Values estimated by a neural network (not simulated directly)

Formula	Functional	Remark	Result
AlAsSb (Sb fraction 0.25)–HgZnS (Hg fraction 0.625) heterointerface (substrate: GaP₀.₃₁₂₅Sb₀.₆₈₇₅(110))	ML-HSE06 with spin–orbit coupling	this method failed a lab check	valence band offset (first layer relative to the second layer) 0.72 eV
a-LaN on GaN	ML-r2SCAN with hybrid band edges	a learned potential made the glass; this method failed a lab check	conduction band offset (insulator relative to the semiconductor) 0.09 eV